Surrogate-model predictions

ZnCN2 (100) [I-42d]/Mg3Sb2 (10-11) [P-3m1] interface
functional: ML-estimated r2SCAN+rVV10
work of separation: 0.55 J/m²

P-6m2 NbN(10-11) on I4/mcm CoSn2(100)
functional: ML-estimated r2SCAN+rVV10
work of separation: 2.53 J/m²

Ta (110) [Im-3m]/Zn2V2O7 (110) [C2/m] interface
functional: ML-estimated r2SCAN+rVV10
remark: this method failed a lab check: work of separation
work of separation: 3.13 J/m²

P213 PdGa(100) on P-3m1 Ge2As2Te5(0001)
functional: ML-estimated r2SCAN+rVV10
remark: this method failed a lab check: work of separation
work of separation: 0.9 J/m²

TiSb2 (101) [I4/mcm]/Cr5B3 (001) [I4/mcm] interface
functional: ML-estimated r2SCAN+rVV10
work of separation: 3.75 J/m²

Cmcm InI(001) on P-3m1 SnS2(0001)
functional: ML-estimated r2SCAN+rVV10
work of separation: 0.26 J/m²

Sr (001)/β-gallia-structured Ga2O3 (100)
functional: ML-estimated r2SCAN+rVV10
remark: this method failed a lab check: a work of adhesion's change between two substrates
work of separation: 1.13 J/m²

NiSb2 (010) [Pnnm]/Co (110) [Fm-3m] interface
functional: ML-estimated r2SCAN+rVV10
work of separation: 2.71 J/m²

Ag (110) [Fm-3m]/RuSi (110) [P2_13] interface
functional: ML-estimated r2SCAN+rVV10
remark: this method failed a lab check: work of separation
work of separation: 2.21 J/m²

Ba3SiO5 (112) [I4/mcm]/GaF3 (01-12) [R-3c] interface
functional: ML-estimated r2SCAN+rVV10
work of separation: 0.54 J/m²

Li (110) [Im-3m]/NbGe2 (0001) [P6_222] interface
functional: ML-estimated r2SCAN+rVV10
work of separation: 1.95 J/m²

I4/mcm Mo5Ge3(101) on I4/mmm TiGa3(112)
functional: ML-estimated r2SCAN+rVV10
work of separation: 3.31 J/m²

Zn (0001)/TiAl-terminated Ti3AlC (111)
functional: ML-estimated r2SCAN+rVV10
remark: this method has passed no lab check, and failed one on pairs that react
work of separation: 2.73 J/m²

Ba2ZnBi2 (010) [Ibam]/Sc4C3 (100) [I-43d] interface
functional: ML-estimated r2SCAN+rVV10
work of separation: 1.14 J/m²

Cu (100) [Fm-3m]/Li3Sb (110) [Fm-3m] interface
functional: ML-estimated r2SCAN+rVV10
remark: this method failed a lab check: work of separation
work of separation: 1.67 J/m²

Pnma SrRuO3(100) on Fm-3m Rb2Se(110)
functional: ML-estimated r2SCAN+rVV10
remark: this method failed a lab check: work of separation
work of separation: 1.1 J/m²